Machine-learning estimates, not calculations

With ML-estimated r2SCAN+rVV10, we obtain for Ba₂NF(011̄2)/MgO(100) a work of separation W_sep of 0.22 J/m^2. Calculations on the rutile-structured TiO₂(110)–Be(0001) interface with ML-estimated r2SCAN+rVV10 (remark: this method failed a lab check: a work of adhesion's change between two substrates) yield a work of separation W_sep of 1.71 J/m^2. Calculations on Li(110)/PbClF(001) with ML-estimated r2SCAN+rVV10 (remark: this method failed a lab check: work of separation) yield a work of separation W_sep of 1.01 J/m^2. With ML-estimated r2SCAN+rVV10, we obtain for the O-terminated PtCoO₂(0001)–Ta(110) interface (remark: this method has passed no lab check, and failed one on pairs that react) a work of separation W_sep of 5.25 J/m^2. Calculations on DyH₂(111)/Ta₂AlC(0001) with ML-estimated r2SCAN+rVV10 yield a work of separation W_sep of 2.66 J/m^2. With ML-estimated r2SCAN+rVV10, we obtain for Fm-3m Al(100) on I4/mmm Ca4As2O(101) (remark: this method failed a lab check: work of separation) a work of separation W_sep of 1.01 J/m^2. With ML-estimated r2SCAN+rVV10, we obtain for P4/mcc NbTe4(100) on Im-3m Mo(110) a work of separation W_sep of 2.09 J/m^2. Calculations on hexagonal Co(0001)/MgSb₂O₆(001) with ML-estimated r2SCAN+rVV10 (remark: this method failed a lab check: work of separation) yield a work of separation W_sep of 2.88 J/m^2. With ML-estimated r2SCAN+rVV10, we obtain for V₃Ge(100)/Mo₂N(001) a work of separation W_sep of 3.89 J/m^2. Calculations on Ge₃N₄(101̄0)/InAs(110) with ML-estimated r2SCAN+rVV10 yield a work of separation W_sep of 1.22 J/m^2. Calculations on Pm-3m PrMg(110) on I4/mcm Pt3Ge(112) with ML-estimated r2SCAN+rVV10 yield a work of separation W_sep of 3.91 J/m^2. Calculations on Nb₂C(011)/LaOF(001) with ML-estimated r2SCAN+rVV10 (remark: this method failed a lab check: work of separation) yield a work of separation W_sep of 1.05 J/m^2.